# ML estimates for materials that may not exist

Formula & Method & Remark & Young's modulus [GPa] \\
\hline
non-crystalline Si$_{18.77}$Al$_{16.61}$Zr$_{0.72}$O$_{63.9}$ & ML-r²SCAN+rVV10 & a learned potential made the glass & 89 \\